Estimated by a model fitted to DFT

{"formula": "diamond-cubic Ge", "case": "nearest-neighbor Te_Ge–As_Ge pair", "xc": "ML-predicted HSE06", "pair binding energy for Fermi level at the valence band maximum (> 0 is attractive) [eV]": -0.86}
{"formula": "diamond cubic Si", "sg": "Fd-3m", "case": "interstitial H next to interstitial Li", "xc": "ML-predicted HSE06", "pair binding energy for Fermi level at the conduction band minimum (> 0 is attractive) [eV]": 1.09}
{"formula": "4H-CSi", "case": "nearest-neighbor F_Si–B_C pair", "xc": "ML-estimated HSE06", "remark": "shallow levels aren't counted", "(0/−) acceptor level below the conduction band [eV]": 0.58}
{"formula": "molybdenite (MoS₂)", "sg": "P6₃/mmc, hexagonal", "case": "nearest-neighbor Nb_Mo–Ga_S pair", "xc": "ML-HSE06", "remark": "shallow levels aren't counted", "(+/0) donor level above the valence band [eV]": 0.12}
{"formula": "beta-Ga2O3", "sg": "C2/m", "case": "Se on O's site next to interstitial H", "xc": "surrogate HSE06", "pair binding energy for Se_O⁰ + Hᵢ⁺ -> (Se_O-Hᵢ)⁺ (> 0 is attractive) [eV]": 0.04}
{"formula": "HfZrO4", "sg": "Pc", "case": "B on Hf's site next to interstitial N, an ordered alloy", "xc": "estimated HSE06", "pair binding energy for B_Hf⁺ + Nᵢ³⁺ -> (B_Hf-Nᵢ)⁴⁺ (> 0 is attractive) [eV]": 3.91}
{"formula": "zinc-blende GeSi", "case": "defect pair of an interstitial vanadium atom and Co replacing Si, ordered alloy", "xc": "estimated HSE06", "pair binding energy for Co_Si⁻ + vanadiumᵢ⁺ -> (Co_Si-vanadiumᵢ)⁰ (> 0 is attractive) [eV]": 1.01}
{"formula": "wurtzite GaN", "sg": "P63mc", "case": "In on Ga's site next to Ta on Ga's site", "xc": "ML-estimated HSE06", "remark": "shallow levels aren't counted", "(2+/+) double donor level above the valence band [eV]": 2.5}
{"formula": "tetragonal O₃SrTi", "case": "nearest-neighbor Oᵢ–Ga_Ti pair", "xc": "ML-estimated HSE06", "remark": "shallow levels aren't counted", "(+/0) donor level above the valence band [eV]": 0.83}
{"formula": "monoclinic HfO₂", "sg": "P2₁/c, monoclinic", "case": "nearest-neighbor Beᵢ–F_O pair", "xc": "estimated HSE06", "pair binding energy for F_O⁺ + Beᵢ⁰ -> (F_O-Beᵢ)⁺ (> 0 is attractive) [eV]": 0.14}
{"formula": "diamond (C)", "case": "nearest-neighbor Hᵢ–P_C pair", "xc": "surrogate HSE06", "pair binding energy for Fermi level in the middle of the gap (> 0 is attractive) [eV]": 0.21}
{"formula": "θ-Al₂O₃", "sg": "C2/m, monoclinic", "case": "nearest-neighbor Hᵢ–Nb_Al pair", "xc": "ML-estimated HSE06", "pair binding energy for Nb_Al⁰ + Hᵢ⁺ -> (Nb_Al-Hᵢ)⁺ (> 0 is attractive) [eV]": 1.35}
{"formula": "zinc-blende TeZn", "case": "migration of the Sb_Zn–Va_Zn pair, q = +1", "xc": "ML-r2SCAN", "migration barrier [eV]": 1.66}
{"formula": "fcc Ir", "case": "migration of the Y_Ir–Va_Ir pair", "xc": "estimated r2SCAN", "migration barrier [eV]": 2.67}
{"formula": "bcc Nb", "case": "migration of the As_Nb–Va_Nb pair", "xc": "surrogate r2SCAN", "migration barrier [eV]": 1.09}
{"formula": "2H-S₂W", "case": "nearest-neighbor O_S–Ga_S pair", "xc": "surrogate HSE06", "pair binding energy for Ga_S²⁻ + O_S⁰ -> (Ga_S-O_S)²⁻ (> 0 is attractive) [eV]": 0.2}
{"formula": "wurtzite AlN", "case": "nearest-neighbor Va_Al–Re_Al pair", "xc": "ML-HSE06", "pair binding energy for Re_Al²⁺ + Va_Al⁰ -> (Re_Al-Va_Al)²⁺ (> 0 is attractive) [eV]": 1.14}
{"formula": "TiC", "sg": "Fm-3m", "case": "Ag migration by the vacancy mechanism, rock-salt, on Ti's site, paired with a vacancy of Ti", "xc": "surrogate r2SCAN", "migration barrier [eV]": 4.97}
{"formula": "beta-Si3N4", "sg": "P63/m", "case": "Li on Si's site next to Sc on Si's site", "xc": "estimated HSE06", "remark": "shallow levels aren't counted", "(+/0) donor level above the valence band [eV]": 0.39}
{"formula": "zinc-blende CdTe", "case": "migration of the Mo_Cd–Va_Cd pair, q = -3", "xc": "estimated r2SCAN", "migration barrier [eV]": 1.38}
{"formula": "GaInO₄Zn", "sg": "P2/m, monoclinic", "case": "nearest-neighbor Na_In–In_O pair, ordered alloy", "xc": "ML-HSE06", "pair binding energy for neutral pair from neutral constituents (> 0 is attractive) [eV]": 5.09}
{"formula": "HfO₄Si", "sg": "I4₁/amd, tetragonal", "case": "nearest-neighbor Feᵢ–La_Hf pair", "xc": "ML-predicted HSE06", "remark": "shallow levels aren't counted", "(+/0) donor level above the valence band [eV]": 3.1}
{"formula": "zinc-blende InP", "sg": "F-43m, cubic", "case": "nearest-neighbor Naᵢ–Be_In pair", "xc": "estimated HSE06", "pair binding energy for Be_In⁻ + Naᵢ⁺ -> (Be_In-Naᵢ)⁰ (> 0 is attractive) [eV]": 0.39}
{"formula": "TiO2", "sg": "P42/mnm", "case": "Al migration by the interstitial mechanism, rutile, charge +1", "xc": "estimated HSE06", "migration barrier [eV]": 1.13}
{"formula": "baddeleyite (O₂Zr)", "case": "nearest-neighbor Zn_Zr–Mo_Zr pair", "xc": "ML-HSE06", "pair binding energy for neutral pair from neutral constituents (> 0 is attractive) [eV]": 4.72}
{"formula": "bixbyite In₂O₃", "sg": "Ia-3, cubic", "case": "nearest-neighbor Zr_In–Ag_In pair", "xc": "estimated HSE06", "pair binding energy for Ag_In⁰ + Zr_In⁺ -> (Ag_In-Zr_In)⁺ (> 0 is attractive) [eV]": 0.22}
{"formula": "hexagonal La2O3", "sg": "P-3m1", "case": "Fe on La's site next to interstitial vanadium (V, which isn't a vacancy)", "xc": "ML-predicted HSE06", "remark": "shallow levels aren't counted", "(5+/3+) transition level above the valence band [eV]": 1.01}
{"formula": "wurtzite OZn", "case": "Tiᵢ diffusion, q = +2", "xc": "ML-predicted HSE06", "migration barrier [eV]": 1.22}
{"formula": "hexagonal BN", "case": "Pdᵢ diffusion, q = +2", "xc": "ML-estimated r2SCAN", "migration barrier [eV]": 0.42}
{"formula": "low quartz (O₂Si)", "case": "nearest-neighbor Va_O–Zn_Si pair", "xc": "ML-predicted HSE06", "pair binding energy for Zn_Si²⁻ + Va_O⁰ -> (Zn_Si-Va_O)²⁻ (> 0 is attractive) [eV]": 0.83}
{"formula": "rhombohedral AlLaO₃", "case": "nearest-neighbor Crᵢ–C_La pair", "xc": "ML-HSE06", "pair binding energy for C_La⁻ + Crᵢ⁰ -> (C_La-Crᵢ)⁻ (> 0 is attractive) [eV]": 3.2}
{"formula": "ceria (CeO₂)", "sg": "Fm-3m, cubic", "case": "nearest-neighbor Coᵢ–Va_Ce pair", "xc": "ML-predicted HSE06", "pair binding energy for Va_Ce⁻ + Coᵢ³⁺ -> (Va_Ce-Coᵢ)²⁺ (> 0 is attractive) [eV]": 3.02}